These notes report only estimates from a machine-learned model of what the named methods would give, not calculations or measurements. Some random noise has been added.

For Al3Sc(111) bonded to anti-CdI2-type Ta2C(0001) with C at 8.3 atoms per nm² in between (remark: this method has passed no lab check, and failed one on pairs that react), the interfacial work of separation (both surfaces relaxed, impurity retained by the one that binds it more strongly) expected from estimated r2SCAN+rVV10 is 4.51 J/m2.
This section concerns a defect pair in SiGe with F substituting for Ge next to the S interstitial, whose binding energy (energy released when two neutral defects form a neutral pair) in estimated HSE06 is about 3.7 eV.
The table lists the estimated r2SCAN dopant segregation energy (positive if the dopant prefers the semiconductor interior to every interface site) for a single vanadium interstitial where Os meets Ge(110) (remark: an idealized interface) as -3.7 eV.
With exchange and correlation described by estimated r2SCAN+rVV10, the work of adhesion (energy per area to part the interface into relaxed surfaces, leaving the impurity where the energy is lower) for the Mg(0001)/B-ended MgB2(0001) (aluminium diboride structure) junction incorporating an amount of P equivalent to 0.57 ML (remark: this method has passed no lab check, and failed one on pairs that react) is 2.3 J/m².
The value we adopt for the estimated HSE06 pair dissociation energy (energy needed to split the neutral pair into isolated neutral defects) of the Sc_i defect directly beside the N interstitial in Si is 2.3 eV.
In the case of a single Mo atom replacing Ge paired with the Cl interstitial at nearest-neighbour distance in germanium, the neutral-pair binding energy (positive when the pair is more stable than its separate neutral parts) from estimated HSE06 is about 1.2 eV.
The entry for the nearest-neighbour pair of a single Bi atom replacing Ge and the Li interstitial in quartz-type GeO2 records the estimated HSE06 neutral-state binding energy as 1.8 eV.
Within estimated HSE06, the pair binding strength (energy by which the neutral pair lies below its separate neutral constituents) for an adsorbed vanadium atom with an empty S lattice site as its nearest neighbour in monolayer WS2 comes to 3.2 eV.
The estimated HSE06 prediction for the defect-defect binding energy of the Te_O substitutional defect paired with the Mo interstitial at nearest-neighbour distance in Al2O3 (C2/m) (remark: all defects neutral) is about -0.8 eV.
The value we adopt for the estimated HSE06 pair binding strength (energy by which the neutral pair lies below its separate neutral constituents) of a complex of Sr on the Al sublattice and La at a site normally held by Al at nearest-neighbour separation in wurtzite AlN is about 0.32 eV.
Here the pair binding energy for Sb substituting for Zn next to one Be atom in place of a host Zn atom in ZnTe (F-43m) (remark: all defects neutral) is given by estimated HSE06 as about 0.8 eV.
The estimated HSE06 prediction for the pairwise binding energy of an extra O atom between lattice sites in the first coordination shell of Ag at a site normally held by Si in SiGe, ordered as zinc blende (the real alloy is random) (remark: all defects neutral) is 0.6 eV.
With exchange and correlation described by estimated HSE06, the defect-pair binding energy (all species neutral, positive for attraction) for one Na atom in place of a host Zn atom and the O-on-S substitution on neighbouring sites in ZnS (F-43m) is about 1.08 eV.
Note that the estimated HSE06 pairing energy (isolated neutral defects minus neutral pair, positive if bound) for the 1NN complex of the Ni-on-La substitution with substitutional vanadium on the Al site in rhombohedral LaAlO3 is about 1.4 eV.
For GaN containing Ag on the Ga sublattice and the Ru_Ga substitutional defect as nearest neighbours, the binding energy (drop in energy from two distant neutral defects to one neutral pair) at the estimated HSE06 level of theory is 1.3 eV.
